Properties predicted by machine learning for materials that may not exist

Within ML-r2SCAN+rVV10, 1L SnSe/Cu(100) is found to have an unrelaxed work of adhesion of 1.19 J m⁻². amorphous Si0.8Ta0.2O2.1 on monolayer MoS2 was studied in ML-r2SCAN with hybrid band edges (remark: a learned potential made the glass; this method failed a lab check), where its electron tunneling barrier equals 2.20 eV.